Compound; Space group; System; Functional; Remark; Result
Mo₉Ta₇BaO₃₄; I4₁md, No. 109; -; ML-r2SCAN meta-GGA; -; shear modulus 97 GPa
Y3ThIr4; Cmmm; (151) surface; ML-r²SCAN+rVV10; -; surface energy 1.58 J/m2
melt-quenched amorphous AlSiTaOxNy (Al:Si:Ta = 42:38:20, O:N = 92:8); -; -; ML-r²SCAN+rVV10; a learned potential made the glass; Young's modulus 103 GPa
Pb-terminated tetragonal perovskite-structured PbTiO₃ (100)/Ta (110) interface; -; -; ML-r²SCAN+rVV10; this method failed a lab check; work of separation 1.48 J/m²
ZnLa₂Ba₄; I4/mmm, No. 139; -; ML-r2SCAN meta-GGA; -; predicted band gap 0.00 eV
ScRe2 on GaN(000-1); -; -; ML-r2SCAN meta-GGA; -; interface energy 0.06 J/m²
ZnPtGe; P3, No. 143; -; ML-r2SCAN meta-GGA; -; shear modulus 38.7 GPa
Bi3AsO7; P-1; -; ML-r²SCAN, averaged at 300 K, over all directions; -; mean hole mass 2.82 mₑ
TaS₂Br₂; P1̄, No. 2; -; ML-r²SCAN+rVV10; -; hole mass 3.03 m_e
IrNi₂Cr; P4/mmm, No. 123; -; ML-r2SCAN meta-GGA; -; bulk modulus 221 GPa
CsCrGeSeS3; R-3; -; ML-r²SCAN+rVV10; -; predicted band gap 1.68 eV
Y14AgGe4Te4Se4; Cmcm; (001) surface; ML-r²SCAN+rVV10; -; work function 3.26 eV
NaSbO₃/PbSnO₃ interface, pseudomorphic on KNbO₃(001); -; -; an ML model of a dielectric-dependent hybrid + SOC; this method failed a lab check; electron barrier from the first layer into the second 1.45 eV
Sn₃CsS₂; P3̄m1, No. 164; -; ML-r2SCAN meta-GGA; -; bulk modulus 18.6 GPa
TcPr₂O₅; I4/m, No. 87; Ho_{O} center; ML-r²SCAN with HSE06 band edges; "further charges may be stable; 4f levels left out"; transition level above valence band (0/-1) 1.84 eV
GaAgP₂O₇; P2₁/c, No. 14; -; ML-r2SCAN meta-GGA; -; formation energy -2.08 eV/atom